A fitted model's guesses for possibly hypothetical materials:

monoclinic PuSn2WI4O16 (Cc, no. 9) by ML-DFT-HSE06 -> predicted bandgap 1.5 eV
amorphous Ta73Sb27 oxide by ML-r2SCAN+rVV10 (remark: a learned potential made the glass) -> elastic modulus (E) 91 GPa
HfN(100) (Fm-3m)/SiS2(110) (Ibam), coincidence cell 2 by ML-r2SCAN+rVV10 with HSE06 band edges (remark: this method failed a lab check) -> Schottky barrier to the conduction band 0.5 eV
tetragonal KSnGeTe4 (I4/mcm, no. 140) by ML-DFT-r2SCAN -> E_form -0.4 eV atom⁻¹
amorphous Hf60Ta21La19 oxide by ML-DFT-r2SCAN (remark: a learned potential made the glass) -> DC dielectric constant 20
amorphous Mg-doped SiO2 (24 cation % Mg) by ML-DFT-r2SCAN (remark: a learned potential made the glass) -> predicted band gap including tail states 4.5 eV
Pt (Fm-3m), dilute Y solute by ML-DFT-r2SCAN -> enthalpy of solution from the pure element -3.8 eV
orthorhombic CuPdCl4 (Pbam, no. 55) by ML-r2SCAN+rVV10 -> compression modulus 21 GPa
InGaAg5Au (Pca21) by ML-DFT-r2SCAN -> compression modulus 98 GPa
rhombohedral Y4AgBiSe8 (R3m, no. 160) by ML-r2SCAN+rVV10 (remark: without LO-TO splitting) -> maximum zone-center phonon frequency (no LO-TO splitting) 227 cm⁻¹
rhombohedral LiScS2 (R-3m, no. 166), (10-11) surface plane by ML-DFT-r2SCAN -> E_surf 0.6 J/m2
rhombohedral Be3Al12Ag5Sb13Se8 (R3m, no. 160) by ML-r2SCAN and r2SCAN+rVV10 -> static εr 11